Estimates for ideal, clean interfaces

Cu<sub>2</sub>CdSiTe<sub>4</sub>(001) [I-42m] grown on NaInS<sub>2</sub>(10-14) [R-3m] / ML-estimated r²SCAN+rVV10 / work of separation 0.44 J/m²
NdPt<sub>2</sub>(110) [Fd-3m] grown on Ir<sub>2</sub>Si(001) [Pnma] / ML-estimated r²SCAN+rVV10 / work of separation 3.8 J/m²
calcium magnesium nitride (10-11) [P-3m1] grown on germanium dioxide (110) [P4<sub>2</sub>/mnm] / ML-estimated r²SCAN+rVV10 / work of separation 1.01 J/m²
Pm-3m FeRh(111) on R-3m MoB2(10-11) / ML-estimated r²SCAN+rVV10 / work of separation 4.42 J/m²
Zr<sub>5</sub>Te<sub>4</sub>(110) [I4/m] grown on titanium monoxide (001) [C2/m] / ML-estimated r²SCAN+rVV10 / work of separation 1.54 J/m²
PdCoO<sub>2</sub>(0001) [R-3m] grown on CuBS<sub>2</sub>(103) [I-42d] / ML-estimated r²SCAN+rVV10 (remark: this method failed a lab check: work of separation) / work of separation 2.35 J/m²
LiPd(10-11) [P-6m2] grown on PrMg<sub>2</sub>(111) [Fd-3m] / ML-estimated r²SCAN+rVV10 / work of separation 1.99 J/m²
TiAl(101) on NbB(111) (CrB structure) / ML-estimated r²SCAN+rVV10 (remark: this method has passed no lab check, and failed one on pairs that react) / work of separation 3.97 J/m²
calcium cyanamide (11-20) [R-3m] grown on carbon(111) [Fd-3m] / ML-estimated r²SCAN+rVV10 / work of separation 1.16 J/m²
Fm-3m ScS(100) on Fd-3m Ca2Ta2O7(100) / ML-estimated r²SCAN+rVV10 (remark: this method failed a lab check: work of separation) / work of separation 0.68 J/m²
Fm-3m Ca(111) on Pm-3m Ni3Ge(111) / ML-estimated r²SCAN+rVV10 / work of separation 2.57 J/m²
niobium disilicide (10-10) [P6<sub>2</sub>22] grown on potassium telluride (110) [Fm-3m] / ML-estimated r²SCAN+rVV10 (remark: this method failed a lab check: work of separation) / work of separation 0.87 J/m²